| Crystal | Space group | Case | Theory | Result |
|---|---|---|---|---|
| Co2SnTeMo2S | P-4m2 | - | ML-r2SCAN shifted to the HSE06 gap + SOC | predicted optical absorption onset relative to E_g 0.307 eV |
| SrY5In6 | Immm | - | ML-r²SCAN | stiffness coefficient c44 41.2 GPa |
| Pt8CuAg15 | Cm | - | ML-r2SCAN+rVV10 | hyperbolic spectral bandwidth Δ(ħω) 0.000 eV |
| Mg2SnZn9 | R-3m | - | ML-r²SCAN | ε″(633 nm) 32.0 |
| orthorhombic Cr2AsCo | Pmmn | - | ML-r²SCAN | density of states at the Fermi level 0.470 per eV per atom |
| HfIr2Ge2 | I4/mmm | - | ML-r²SCAN | absorption cross section per unit volume of a small sphere in water from 700 to 1350 nm 5.88 μm²/μm³ |
| triclinic C14H13N3O4S2 | P-1 | - | ML-r2SCAN+rVV10 shifted to the HSE06 gap | predicted optical absorption onset relative to E_g 0.044 eV |
| orthorhombic CaBiFeB2O7 | Cmm2 | - | ML-r²SCAN | density 5.67 g/cm³ |
| NaGeNbO5 | P21/c | at 300 K | ML-r²SCAN | anharmonic phonon linewidth as a percentage of phonon frequency (weighted by heat capacity) 3.67 |
| monoclinic Ni13Al4As2Si2O28 | C2/m | - | ML-r2SCAN+U | valence band DOS mass 4.3 m_0 |
| Na8PdPt3Se6S2 | Cm | - | ML-r2SCAN+rVV10 and r2SCAN | Fröhlich polaron constant α of conduction electrons 1.39 |
| monoclinic W2O3 | C2/c | - | ML-r²SCAN | resistivity scaling figure of merit ρλ for the best axis 36.8 ×10⁻¹⁶ Ω m² |
| interface of InxGa1−xAs (x = 0.5625) with In0.75Ga0.25As0.3125P0.6875, (001) orientation, at the in-plane lattice constant of InP | - | - | ML-HSE06 + SOC | predicted energy gap of In0.75Ga0.25As0.3125P0.6875 1.09 eV |
| hexagonal La6Cu5Ge | P6_3mc | - | ML-r²SCAN | worst-axis ρ_0λ 37.3 ×10⁻¹⁶ Ω m² |
| monoclinic As2MnScO6 | P2_1/c | - | ML-r2SCAN+U shifted to the HSE06 gap | ideal PCE at 0.5 μm absorber thickness (direct transitions only) 0.3 % |
| Ba2ZrPd | R3m | - | ML-r2SCAN+rVV10 | universal anisotropy index (5G_V/G_R + K_V/K_R − 6) 4.1 |